All results below come from a machine-learned surrogate that estimates what the named method would give; none is a calculation or measurement. Some random noise has been added.

For a system consisting of the complex formed by Nb on the La site and a Sc interstitial defect in rhombohedral AlLaO3 (R-3c, No. 167), the ML-estimated HSE06 binding energy (positive if they attract) (between neutral defects) is 4.4 eV.
The ML-estimated HSE06 value of the E_b (neutral defects, energy cost of separating the pair) for interstitial hydrogen neighboring interstitial sodium in gallium mononitride is 1.4 eV.
Q: What is the ML-estimated HSE06 pair binding energy for neutral defects (energy cost of separating the pair) for a defect pair of a Pd interstitial defect and a F-on-O substitution (Pdᵢ–F_O) in bixbyite In₂O₃ (Ia3̄, #206)? A: about 0.48 eV.
The binding energy (positive if they attract) (between neutral defects) that ML-estimated HSE06 assigns to the P_C–Cᵢ center in 4H-carborundum is 1.4 eV.
Q: What is the ML-estimated HSE06 binding energy for neutral defects (positive if bound) for the Ti_i–Fe_i center in 2H-WSe2 (P63/mmc)? A: 1.92 eV.
For a system consisting of a C_N-Ta_i pair in gallium mononitride (GaN), the ML-estimated HSE06 binding energy (positive if they attract) (between neutral defects) is about 3.99 eV.
Turning to a nearest-neighbor Sb_O–F_O pair in A-lanthanum(III) oxide, the ML-estimated HSE06 E_bind (neutral pair from neutral constituents, > 0 is attractive) amounts to 2.9 eV.
If you need the complex binding energy (neutral defects, energy cost of separating the pair) for a C–S defect pair (C_i–S_i) in zinc blende AlAs (F-43m, cubic), ML-estimated HSE06 gives about 1.5 eV.
At the ML-estimated HSE06 level, the pair binding energy for neutral defects (energy cost of separating the pair) for a complex of a substitutional F impurity at the O site and a substitutional Zn impurity at the Hf site in ZrHfO$_4$ (Pc, #7, an ordered alloy) is 4.7 eV.
In ML-estimated HSE06, the pairing energy (neutral pair from neutral constituents, positive = bound) associated with H_N-W_i in zinc-blende boron nitride is about 6.58 eV.
The predicted binding energy (positive if they attract) (between neutral defects) for a silver atom occupying a hafnium lattice site adjacent to a nitrogen atom occupying an oxygen lattice site in o-hafnium oxide (Pca2_1), using ML-estimated HSE06, is about 0.88 eV.
Density functional theory with ML-estimated HSE06 puts the pairing energy for neutral defects (> 0 is attractive) for a nearest-neighbor P_{Ti}–Zn_{Ti} pair in rutile (titanium(IV) oxide) at 3.3 eV.
